Rough figures, taken from calculations and perturbed at random.

The binding energy (positive if they attract) (Al_La(+1) + O_i(0) → Al_La–O_i(+1)) for an Al(La)-O(i) pair in hexagonal lanthanum sesquioxide, according to approximate DFT (r2SCAN), is 0.41 eV.
The approximate hybrid DFT (HSE06) data give the binding energy (positive if they attract) (Fermi level at mid-gap) for a B(Ge)-O(i) pair in zinc-blende SiGe (long-range-ordered alloy) as 0.77 eV.
Q: What is the approximate PBE0 binding energy (positive if they attract) (v_Hf(0) + v_O(+2) → v_Hf–v_O(+2)) for a V(Hf)-V(O) pair in hafnon (hafnium(IV) silicate) (remark: the host may rearrange around v_Hf–v_O(+2))? A: 2.12 eV.
What does approximate hybrid DFT (HSE06) give for the binding energy (positive if they attract) (In_Ga(0) + O_As(-1) → In_Ga–O_As(-1)) of an In(Ga)-O(As) pair in zinc-blende gallium monoarsenide (remark: the host may rearrange around O_As(-1))? about 0.32 eV.
The approximate hybrid DFT (HSE06) result for the binding energy (positive if they attract) (Fermi level at mid-gap) of a La(Zr)-V(O) pair in m-zirconium(IV) oxide is 0.9 eV.
Approximate PBE0 predicts the binding energy (positive if they attract) (Ga_Al(0) + v_Al(-1) → Ga_Al–v_Al(-1)) for a Ga(Al)-V(Al) pair in theta-aluminum(III) oxide to be about -0.2 eV.
Note that the approximate hybrid DFT (HSE06) binding energy (positive if they attract) (Fermi level at the conduction band's bottom) for Cu on Ga's site next to Te on As's site in zinc-blende GaAs (F-43m) is 0.96 eV.
The approximate DFT (r2SCAN) functional places the binding energy (positive if they attract) (Sc_Ga(0) + v_N(-1) → Sc_Ga–v_N(-1)) for a Sc(Ga)-V(N) pair in wurtzite gallium mononitride (P6_3mc, no. 186) at about 0.61 eV.
For the binding energy (positive if they attract) (Si_Hf(-2) + Ta_Hf(0) → Si_Hf–Ta_Hf(-2)) of a Si(Hf)-Ta(Hf) pair in polar orthorhombic hafnium(IV) oxide (Pca2_1, no. 29), approximate DFT (r2SCAN) yields 0.6 eV.
Within approximate hybrid DFT (HSE06), the binding energy (positive if they attract) (F_O(+1) + In_Sn(0) → F_O–In_Sn(+1)) for a F(O)-In(Sn) pair in rutile tin(IV) oxide comes to 0.37 eV.
Using approximate DFT (r2SCAN), we find that the binding energy (positive if they attract) (Sn_Hf(0) + N_i(-1) → Sn_Hf–N_i(-1)) for a Sn(Hf)-N(i) pair in m-hafnium(IV) oxide (remark: N_i can rearrange into a lower defect) is about 0.3 eV.
Approximate hybrid DFT (HSE06) puts the binding energy (positive if they attract) (O_C(+2) + Sn_C(0) → O_C–Sn_C(+2)) for an O(C)-Sn(C) pair in diamond (carbon) at 2.75 eV.
For Al on Si's site next to Al on Si's site in α-quartz SiO2 (P3221), the binding energy (positive if they attract) (Al_Si(-1) + Al_Si(0) → Al_Si–Al_Si(-1)) expected from approximate DFT (r2SCAN) is about 0.62 eV.
Within the approximate hybrid DFT (HSE06) approximation, the binding energy (positive if they attract) (Fermi level at mid-gap) for Ti on Si's site next to interstitial H in β-Si3N4 (P63/m) takes the value -0.2 eV.
The table lists the approximate DFT (r2SCAN) binding energy (positive if they attract) (Lu_Hf(-1) + Li_i(0) → Lu_Hf–Li_i(-1)) for a Lu(Hf)-Li(i) pair in monoclinic hafnium(IV) oxide (P2_1/c, no. 14) (remark: some electrons of Lu_Hf–Li_i(-1) may be the host's own) as 0.32 eV.
Q: What is the approximate hybrid DFT (HSE06) binding energy (positive if they attract) (v_B(-1) + H_i(0) → v_B–H_i(-1)) for a V(B)-H(i) pair in h-boron nitride (remark: v_B can rearrange into a lower defect)? A: about 5.2 eV.
The approximate PBE0 number for the binding energy (positive if they attract) (P_Ge(-1) + P_Ge(+1) → P_Ge–P_Ge(0)) of a P(Ge)-P(Ge) pair in α-quartz germanium(IV) oxide (remark: the host may rearrange around P_Ge–P_Ge(0); the host may rearrange around P_Ge(-1)) is 0.9 eV.
The predicted binding energy (positive if they attract) (N_As(0) + O_As(-1) → N_As–O_As(-1)) for N on As's site next to O on As's site in zinc-blende GaAs (F-43m) (remark: the host may rearrange around N_As–O_As(-1); the host may rearrange around O_As(-1)), using approximate hybrid DFT (HSE06), is about 0.39 eV.
